Output of a DFT surrogate

Compound	Symmetry	Theory	Static dielectric constant ε0
triclinic Tl3MnCl5	#1	ML-r2SCAN+rVV10 and PBEsol+U	15.1